These calculated values have been blurred a little, so none is exact.

At the approximate r²SCAN level, the free energy of segregation to grain boundaries for Mo solute in hcp Co at 450 K is -0.1 eV.
With approximate r2SCAN+rVV10 with HSE06 band edges, the hole barrier for a film of Fe$_3$C(011) on rhombohedral LaAlO$_3$(11$\bar{2}$0) (remark: this method failed a lab check: a barrier's change between two metals on one substrate) is about 4.5 eV.
The predicted top of the highest hop in which the guest moves for the Ta–vacancy pair moving on the Zr sublattice in ZrO$_2$ (No. 14, monoclinic, q = -3), using approximate r²SCAN, is 2.4 eV.
The approximate HSE number for the migration barrier (in all three dimensions) of interstitial Cu (Cu$_\text{i}$) diffusion in SiC (No. 216, 3C, q = +1) is 1.66 eV.
Question: For the Ga$_\text{Zr}$–Al$_\text{Zr}$ complex in baddeleyite (ZrO$_2$) (remark: the host may rearrange around Al_Zr–Ga_Zr(+2); the host may rearrange around Al_Zr–Ga_Zr(+1)), what is the transition level above valence band (+2/+1) in approximate HSE? Answer: 0.96 eV.
For the S$_\text{O}$–Ca$_\text{Hf}$ complex in m-HfO$_2$, the metastable transition level above valence band (0/-1) at the approximate r²SCAN level of theory is about 2.1 eV.
The approximate HSE result for the shift of the band offsets (In0.5Ga0.5P less GaAs) of interstitial H at the In$_{0.5}$Ga$_{0.5}$P/GaAs(001) interface (1.56×10¹⁴ cm⁻²) is 0.0 eV.
Q: What is the approximate r²SCAN segregation energy (from the interior of InP) for interstitial F at the In$_{0.5}$Ga$_{0.5}$As/InP(001) interface (1.43×10¹⁴ cm⁻²)? A: -0.1 eV.
Note that the approximate r²SCAN transition level above valence band (0/-1) for the Ti$_\text{Hf}$–B$_\text{Si}$ complex in HfSiO$_4$ (No. 141) is about 0.74 eV.
This section concerns Ir$_3$La on top of a-ZrO$_2$ (remark: a learned potential made the glass), whose unrelaxed work of separation in approximate r²SCAN is 3.22 J/m².
